Approximate values from a learned model for possibly hypothetical materials (not first-principles results)

Calculations on amorphous SiO2/HfO2 with a mixed-oxide dipole layer (75% Ag, 25% Tl) with ML-r2SCAN meta-GGA (remark: a learned potential made the glass; this method failed a lab check; the HfO2 is largely crystalline) yield a ΔVt of -0.967 V. With ML-HSE06 hybrid DFT, we obtain for La2Nb2(PO4)4(SO4)(SeO4) (P1) a predicted electronic band gap of 4.16 eV. Calculations on Rh8Sn8Sc7Mg (P6_3/mmc, hexagonal) with ML-r2SCAN meta-GGA yield a bulk resistivity at room temperature of 73 micro-ohm cm. Calculations on Ge vacancy hopping in Ti2GeSi (P2_1/m, monoclinic) (path: the easiest) with ML-r2SCAN on a learned potential's paths yield a migration barrier E_m of 0.72 eV. With ML-r2SCAN+rVV10 with HSE06 band edges, we obtain for Sr (001) on a SnO2 (101) substrate a barrier height Φ_Bn of -0.57 eV. Calculations on LaScO3/K0.5Na0.5Ta0.5Sb0.5O3 grown on SrSnO3(001) with an ML model of a dielectric-dependent hybrid + SOC (remark: this method failed a lab check) yield a band offset CBM(K0.5Na0.5Ta0.5Sb0.5O3) − CBM(LaScO3) of -1.70 eV. With ML-r2SCAN+rVV10 with HSE06 band edges, we obtain for CoGe (100) (C2/m) on a PbTiO3 (100) (P4mm) substrate (remark: this method failed a lab check) a barrier height Φ_Bn of 0.72 eV. With ML-r2SCAN meta-GGA, we obtain for MoTi6Zr3N12 (P4mm, tetragonal) a shear modulus of elasticity of 163 GPa. Calculations on a-Si13As34Te34Se19 (at.%) with an ML model of a learned potential yield a mass density of 4.47 g/cm3. With ML-r2SCAN+rVV10, we obtain for monolayer WSe2 supported on Pt (110) an unrelaxed separation energy per unit area of 1.38 J/m2. With ML-r2SCAN meta-GGA, we obtain for Ga2Cr6TaLa5N8 (R-3, rhombohedral) an enthalpy of formation of -1.03 eV/atom. Calculations on Na4Br3Cl (Pm-3m) with ML-r2SCAN+rVV10 yield an electron effective mass of 0.34 m0. Calculations on β-MnTe2O5 with ML-HSE06 hybrid DFT yield an optical dielectric constant of 4.07. With ML-r2SCAN+rVV10, we obtain for amorphous As41Cu36S23 (remark: a learned potential made the glass) a mass density of 4.99 g/cm3. With ML-r2SCAN+rVV10, we obtain for ScRbSe2 (P-3m1, trigonal) (remark: without LO-TO splitting) a highest-frequency Γ mode without LO–TO splitting of 272 1/cm. Calculations on amorphous NbYO4 on InGaSb2 with ML-r2SCAN with hybrid band edges (remark: a learned potential made the glass; this method failed a lab check) yield an electron tunneling barrier of 2.01 eV.